Surrogate-model predictions

We ran ML-HSE06 on N on O's site next to Sn on Zr's site in monoclinic ZrO2 (P21/c) (remark: shallow levels aren't counted) and found that its ε(+4/+3) measured down from the conduction band edge is 3.97 eV.